Surrogate-model predictions

## film of B2 HoHg(110) on face-centered cubic Ni(100)
estimated r2SCAN+rVV10 results
work of separation (WoS): 3.27 J/m²

## I4mm Pb2ZrTiO6(110) [perovskite (100)] on Fm-3m LiCl(100)
estimated r2SCAN+rVV10 results
work of separation (WoS): 0.64 J/m²

## film of tetragonal TaO₂(100) on rhombohedral Al₂O₃(0001)
estimated r2SCAN+rVV10 results
remark: this method failed a lab check: work of separation
work of separation (WoS): 0.87 J/m²

## film of hexagonal MoN(112̄0) on hexagonal TaS₂(0001)
estimated r2SCAN+rVV10 results
work of separation (WoS): 1.79 J/m²